Estimates from a network trained on simulations for possibly hypothetical materials:

With ML-r2SCAN, we obtain for hafnium in copper at 800 K an intergranular segregation free energy of -0.83 eV. With ML-r²SCAN+rVV10 with HSE06 band edges, we obtain for single-layer ZrSe2 supported on Sb (0001) (remark: this method failed a lab check) an Ec − EF at the interface of 0.21 eV. With ML-r2SCAN, we obtain for Pt5Ag5Y2 (Pmmm) a heat of formation of -0.53 eV/atom. With ML-r2SCAN, we obtain for Ge42P9Te17Se32 glass (remark: a learned potential made the glass) an ε(0) of 21.3. Calculations on the Ga2Ca2Cs2As7 (112) surface (P21/c) with ML-r²SCAN+rVV10 yield a VBM depth below vacuum of 3.56 eV. Calculations on amorphous SiO2/HfO2 with a mixed-oxide dipole layer (75% Ge, 25% Nd) with ML-r2SCAN (remark: a learned potential made the glass; this method failed a lab check; the HfO2 is largely crystalline) yield a ΔVT of -0.201 V. With ML-r2SCAN, we obtain for NiAs on a ZnSe (110) substrate a specific interface energy γi of 1.09 J/m^2. Calculations on La2MgPt3Al4 (P-4m2) with ML-r2SCAN yield an estimated Eg of 0.00 eV.